Properties predicted by machine learning for real and hypothetical materials.

[ML-r2SCAN+rVV10 with HSE06 band edges] Ba2SnO4 (001)/BiOF (001) junction: valence band discontinuity ΔEv (positive if higher in Ba2SnO4) = 1.3 eV
[ML-r2SCAN+rVV10 with HSE06 band edges] I41/amd TiO2(112) on Fd-3m MgAl2O4(100), fit 2: valence band discontinuity ΔEv (positive if higher in TiO2) = 0.6 eV
[ML-r2SCAN+rVV10 with HSE06 band edges] cubic ZnS (110)/InP (110) junction: valence band discontinuity ΔEv (positive if higher in ZnS) = -0.9 eV
[ML-r2SCAN+rVV10 with HSE06 band edges] PbF2 (111)/MoSe2 (0001) junction, lattice match 2: valence band discontinuity ΔEv (positive if higher in PbF2) = -2.1 eV
[ML-r2SCAN+rVV10 with HSE06 band edges] AlP (110)/WS2 (0001) junction: valence band discontinuity ΔEv (positive if higher in AlP) = -0.9 eV
[ML-r2SCAN+rVV10 with HSE06 band edges] K2SiF6 (110)/ZnSe (110) junction: valence band discontinuity ΔEv (positive if higher in K2SiF6) = -5.1 eV
[ML-r2SCAN+rVV10 with HSE06 band edges] R-3c Ga2O3(01-12) on P-3m1 SrMg2Sb2(0001): valence band discontinuity ΔEv (positive if higher in Ga2O3) = -3.7 eV
[ML-r2SCAN+rVV10 with HSE06 band edges] Fm-3m GeTe(100) on I4/mmm Cs2HgO2(001): valence band discontinuity ΔEv (positive if higher in GeTe) = 0.4 eV
[ML-r2SCAN+rVV10 with HSE06 band edges] I4/mmm Ca2ZnN2(001) on P-3m1 HfS2(0001): valence band discontinuity ΔEv (positive if higher in Ca2ZnN2) = 1.1 eV
[ML-r2SCAN+rVV10 with HSE06 band edges] P4/nmm LaSF(001) on P-4m2 AlInAs2(112) [zincblende (110)]: valence band discontinuity ΔEv (positive if higher in LaSF) = -2.2 eV
[ML-r2SCAN+rVV10 with HSE06 band edges] BaB2Se6 (001)/Cu2O (110) junction: valence band discontinuity ΔEv (positive if higher in BaB2Se6) = -1.0 eV
[ML-r2SCAN+rVV10 with HSE06 band edges] RuTe2 (110)/K2O (110) junction: valence band discontinuity ΔEv (positive if higher in RuTe2) = 0.3 eV
[ML-r2SCAN+rVV10 with HSE06 band edges] NaCl (100)/HoN (100) junction (remark: 4f levels left out): valence band discontinuity ΔEv (positive if higher in NaCl) = -4.1 eV
[ML-r2SCAN+rVV10 with HSE06 band edges] Ag3AsS3 (11-20)/NbON (100) (P21/c) junction: valence band discontinuity ΔEv (positive if higher in Ag3AsS3) = 2.0 eV
[ML-r2SCAN+rVV10 with HSE06 band edges] P63/mmc GaS(0001) on P42/nmc HfO2(001), fit 2: valence band discontinuity ΔEv (positive if higher in GaS) = 2.9 eV
[ML-r2SCAN+rVV10 with HSE06 band edges] Mg3BN3 (10-10)/TiO2 (101) (P42/mnm) junction: valence band discontinuity ΔEv (positive if higher in Mg3BN3) = 1.5 eV